crystal	space group	system	method	remark	(+1/0) charge transition level above the VBM [eV]
KCdSb	P4/nmm	Sr on K's site	ML-HSE06 hybrid DFT	further charges may be stable	0.33
potassium telluride (K₂Te)	Fm3̄m, #225	Ba on the K site	ML-r²SCAN+rVV10 with HSE06 band edges	further charges may be stable	2.85
PbMg2ZrO6	R-3	interstitial O	ML-r²SCAN with HSE06 band edges	further charges may be stable	1.32
O₅S₂Sm₂Ti₂	I4/mmm, #139	Tm on the Sm site	ML-HSE06 hybrid DFT	further charges may be stable; 4f levels left out	0.01
CuAlO2	P63/mmc	F on O's site	ML-HSE06 hybrid DFT	further charges may be stable	2.92
As₉Si₁₃	P2/m, #10	interstitial Si	ML-HSE06 hybrid DFT	further charges may be stable	0.55
Ba2Ga6O11	Pnnm	Ca on Ga's site	ML-r²SCAN with HSE06 band edges	further charges may be stable	0.73
potassium copper sulfide (KCuS)	Pnma, #62	Mg on the Cu site	ML-r²SCAN+rVV10 with HSE06 band edges	further charges may be stable	1.94
manganese aluminum gallium selenide (MnAl₃Ga₄Se₈)	R3, #146	H interstitial	ML-HSE06 hybrid DFT	further charges may be stable	0.87
Ba₂Bi₃Gd₃O₁₃Te	C2/m, #12	interstitial Gd	ML-HSE06 hybrid DFT	further charges may be stable	2.08
In2O(PO4)	P-1	Cl on O's site	ML-r²SCAN with HSE06 band edges	further charges may be stable	3.19
sodium chromium sulfide (NaCrS₂)	R3̄m, #166	S antisite on the Cr site	ML-HSE06 hybrid DFT	further charges may be stable	0.85
Be2Ga6O11	I4/m	interstitial Be	ML-HSE06 hybrid DFT	further charges may be stable	4.75
SrSe	Fm-3m	F on Se's site	ML-HSE06 hybrid DFT	further charges may be stable	2.97
rock-salt MgTe	-	W on the Mg site	ML-r²SCAN with HSE06 band edges	further charges may be stable	0.73
yttrium gallium oxide (Y₃GaO₆)	Cmc2₁, #36	Y antisite on the Ga site	ML-HSE06 hybrid DFT	further charges may be stable	0.69
KAgP7	C2/c	interstitial P	ML-r²SCAN with HSE06 band edges	further charges may be stable	0.69
Cd₃SSe₂	Cc, #9	Br on the Se site	ML-r²SCAN+rVV10 with HSE06 band edges	further charges may be stable	1.67
barium zirconium titanium oxide (Ba₂ZrTiO₆)	I4mm, #107	vacant O site	ML-DD-RSH-CAM	further charges may be stable	4.52
scandium oxide (Sc₂O₃)	C2/m, #12	Zr on the Sc site	ML-r²SCAN with HSE06 band edges	further charges may be stable	4.73
matlockite-type ClNdO	-	Zr on the Nd site	ML-HSE06 hybrid DFT	further charges may be stable; 4f levels left out	4.59
nickel oxide (NiO₂)	P3̄m1, #164	Cl on the O site	ML-r²SCAN+rVV10 with HSE06 band edges	further charges may be stable	1.59
barium scandium tantalum oxide (Ba₂ScTaO₆)	Fm3̄m, #225	F on the O site	ML-r²SCAN with HSE06 band edges	further charges may be stable	4.58
PoS₂Zn₃	Cc, #9	interstitial Po	ML-HSE06 hybrid DFT	further charges may be stable	0.66